formula	symmetry	theory	hole effective mass [mₑ]
Tl2GeS3	P-1	ML-r2SCAN+rVV10	1.0